According to an ML model of a dielectric-dependent hybrid with spin–orbit coupling, the Ba0.5Pb0.5Hf0.75Ti0.25O3/KTaO3 heterojunction on SrTiO3(001) (remark: this method failed a lab check) has a valence band discontinuity ΔEv (positive if higher in Ba0.5Pb0.5Hf0.75Ti0.25O3) of 1.01 eV. According to an ML model of a dielectric-dependent hybrid with spin–orbit coupling, the β-Al0.25In0.5Ga1.25O3/β-AlxIn1−xGaO3 (x = 0.75) heterojunction on β-Al0.5Ga1.5O3(010) (remark: this method failed a lab check) has a valence band discontinuity ΔEv (positive if higher in β-Al0.25In0.5Ga1.25O3) of 0.15 eV.